monoclinic C₈H₁₈N₄O₅ in No. 5 / ML-r2SCAN / ion-clamped dielectric constant 2.44
tetragonal Sr₂TeF₂ in No. 139, O substituting for F (O_F) / ML-r2SCAN with HSE06 band edges (remark: further charges may be stable) / (0/-) charge transition level above the VBM 0.17 eV
InₓGa₁₋ₓAs (x = 0.8125)/Al₀.₀₆₂₅Ga₀.₉₃₇₅As₀.₇₅Sb₀.₂₅ heterojunction, strained to InP (001) / ML-HSE06 + spin-orbit coupling (remark: this method failed a lab check) / hole barrier from In₀.₈₁₂₅Ga₀.₁₈₇₅As into Al₀.₀₆₂₅Ga₀.₉₃₇₅As₀.₇₅Sb₀.₂₅ -0.18 eV
Se2Hg in Fd-3m, (110) surface / ML-r2SCAN / ΔE_O* (r2SCAN) 1.84 eV